ML-r²SCAN predicts that the (11-20) Li3Zr8Pd3 surface (space group P6/mmm, hexagonal) has a surface energy σ of 1.49 J/m^2.
ML-r2SCAN+U gives SnMo4O8 (space group R-3m, rhombohedral) a conduction-band effective mass of 5.3 m_0.
ML-r2SCAN+rVV10 with HSE06 band edges predicts that Li2O (110) with a Ni (111) overlayer has an n-SBH of 3.62 eV.
ML-r2SCAN+rVV10 gives CsK3Sb4S8 (space group P-1, triclinic) a hole effective mass mh* of 2.95 m_0.
ML-r²SCAN gives Ga4V2O11 (space group P213, cubic) a r2SCAN-calculated ε_inf of 3.46.
ML-r2SCAN+rVV10 gives a neutral cerium monovacancy in Ce3Lu2GeTe5 (space group P2/m, monoclinic) (under cerium-rich conditions) a formation energy of 3.08 eV.
ML-r²SCAN predicts that Mg2InSbN4 (space group Pc) has a r2SCAN-calculated ε_inf of 5.37.
ML-r²SCAN predicts that NaAlTe2 (space group I-42d, tetragonal) has a mean κ_lat at 300 K with no phonon–isotope scattering (r2SCAN phonon BTE) of 0.90 W m⁻¹ K⁻¹.
ML-HSE gives In on Mn's site in Zn3MnS4 (space group Pmn21) (remark: further charges may be stable) a transition level ε(0/-) measured from the VBM of 2.74 eV.
ML-r²SCAN predicts that the (010) Zr3V4Rh9W2 surface (space group Immm, orthorhombic) has a surface energy σ of 2.43 J/m^2.
ML-r²SCAN gives Sr2Mg4MoPt3Au (space group P4/mmm, tetragonal) an unscreened plasma frequency of 3.69 eV.
ML-r²SCAN gives the (111) Sr2AuVO6 surface (space group P213, cubic) a valence band maximum below the vacuum level of 5.94 eV.
ML-r2SCAN+rVV10 gives amorphous Ga66Sc18Si16 oxide (remark: a learned potential made the glass) an E_form of -2.48 eV atom⁻¹.
ML-r²SCAN gives BaCa3Mg8Cu6Sn5 (space group P1, triclinic) a formation energy per atom of -0.31 eV atom⁻¹.
ML-r2SCAN+rVV10 gives Cs2S5 (dicesium pentasulfide) (space group P212121, orthorhombic) a bulk modulus K of 13.8 GPa.
ML-r2SCAN+D3 gives glassy Si27As44S29 (at.%) (remark: a learned potential made the glass) an estimated E_gap (excl. tail states) of 1.84 eV.
ML-r2SCAN on a learned potential's paths predicts that vacancy-mediated boron self-diffusion in NiHf(BO3)2 (space group R-3, rhombohedral) (ion charge: 3, path: the easiest) has a barrier height for migration of 2.44 eV.
ML-r²SCAN predicts that KGaMo2O8 (space group P-3m1) has a hole effective mass mh* of 3.09 m_0.
ML-HSE gives Ba11Lu2Sb4MoO27 (space group P-3m1, trigonal) an estimated energy band gap of 3.56 eV.
ML-r²SCAN gives LaHf3Zr3Ag4Ru6 (space group I-4, tetragonal) a formation energy per atom of -0.42 eV atom⁻¹.
ML-r2SCAN+rVV10 gives LiMg2InSe4 (space group I-42m, tetragonal) an estimated energy band gap of 2.64 eV.
ML-r2SCAN+D3 predicts that glassy Si9As15Te31Se45 (at.%) (remark: a learned potential made the glass) has an E_form of -0.06 eV atom⁻¹.
ML-r2SCAN+rVV10 gives glassy La2O3–Al2O3–ZrO2–Sc2O3 (52.2 mol% La2O3, 17.7 mol% Al2O3, 23 mol% ZrO2, 7.1 mol% Sc2O3) (remark: a learned potential made the glass) an E_form of -3.64 eV atom⁻¹.
ML-HSE gives a nitrogen substitutional on oxygen in Ag2VO2(PO4) (silver vanadium phosphorus oxide) (space group P-1, triclinic) (remark: further charges may be stable) a transition level ε(0/-) measured from the VBM of 1.32 eV.